Estimated by a model fitted to DFT

| Formula | Symmetry | System | Functional | Remark | Result |
|---|---|---|---|---|---|
| 4H-SiC | P63mc | Cl on Si's site next to N on C's site | estimated HSE | shallow levels aren't counted | trap depth Ec − Et (+2/+3) 2.85 eV |
| rhombohedral lithium tantalate | - | sulfur–vacancy pair moving on the oxygen sublattice, net charge 0 | ML-r²SCAN | - | migration barrier 3.41 eV |
| calcium fluoride | Fm-3m | complex of a substitutional oxygen impurity at the fluorine site and a substitutional hafnium impurity at the calcium site | ML-predicted HSE | shallow levels aren't counted | trap level Et − Ev (+1/+2) 2.53 eV |
| beta-Si3N4 | P63/m | Ba on Si's site next to Zn on Si's site | ML-HSE | - | association energy (> 0 is attractive) for Ba_Si[+1] + Zn_Si[0] ⇌ (Ba_Si-Zn_Si)[+1] 1.65 eV |